Neural-network predictions for real and hypothetical materials (not first-principles results)

When cubic Ca3SnO(110) deposited on W(110) (Im-3m) is calculated with ML-r2SCAN+rVV10 (remark: this method failed a lab check), the separation work is 1.6 J m⁻².
We ran ML-r2SCAN+rVV10 on tetragonal Bi2OS2(001) deposited on cubic Pt(100), coincidence cell 3 (remark: this method failed a lab check) and found that its separation work is 2.4 J m⁻².
We ran ML-r2SCAN+rVV10 on tetragonal Zr3GeO8(001) deposited on rhombohedral SnSb2Te4(0001) (remark: this method failed a lab check) and found that its separation work is 0.3 J m⁻².
We ran ML-r2SCAN+rVV10 on trigonal PtSe2(0001) deposited on orthorhombic MoO3(100) (remark: this method failed a lab check) and found that its separation work is 0.3 J m⁻².
When rhombohedral CaCN2(11-20) deposited on cubic Li2O(111) is calculated with ML-r2SCAN+rVV10 (remark: this method failed a lab check), the separation work is 0.7 J m⁻².
When tetragonal PrOBr(001) deposited on hexagonal MoTe2(0001) is calculated with ML-r2SCAN+rVV10 (remark: this method failed a lab check), the separation work is 0.2 J m⁻².
When Fm-3m MgSe(100) on Fm-3m NaI(110), fit 2 is calculated with ML-r2SCAN+rVV10 (remark: this method failed a lab check), the separation work is 0.3 J m⁻².
When orthorhombic BiTi8O7(010) deposited on cubic CdF2(111), coincidence cell 2 is calculated with ML-r2SCAN+rVV10 (remark: this method failed a lab check), the separation work is 1.5 J m⁻².
When cubic AgCl(110) deposited on tetragonal LaOCl(001) is calculated with ML-r2SCAN+rVV10 (remark: this method failed a lab check), the separation work is 0.5 J m⁻².
We ran ML-r2SCAN+rVV10 on tetragonal KN3(100) deposited on hexagonal Os(0001) (remark: this method failed a lab check) and found that its separation work is 1.1 J m⁻².
When cubic RbBr(100) deposited on orthorhombic ZrSi2(010) is calculated with ML-r2SCAN+rVV10 (remark: this method failed a lab check), the separation work is 0.6 J m⁻².
When cubic ThTe(110) deposited on cubic La2Hf2O7(110) is calculated with ML-r2SCAN+rVV10 (remark: this method failed a lab check), the separation work is 1.1 J m⁻².
When hexagonal BeO(10-10) deposited on tetragonal FeGa3(001) is calculated with ML-r2SCAN+rVV10 (remark: this method failed a lab check), the separation work is 0.8 J m⁻².
We ran ML-r2SCAN+rVV10 on Pnma Na2S5(011) on I41/a SrWO4(001) (remark: this method failed a lab check) and found that its separation work is 0.3 J m⁻².
We ran ML-r2SCAN+rVV10 on R-3c Al2O3(01-12) on Pm-3m BaSnO3(110) (remark: this method failed a lab check) and found that its separation work is 1.7 J m⁻².
When Fm-3m Au(100) on P213 OsSi(100) is calculated with ML-r2SCAN+rVV10 (remark: this method failed a lab check), the separation work is 2.9 J m⁻².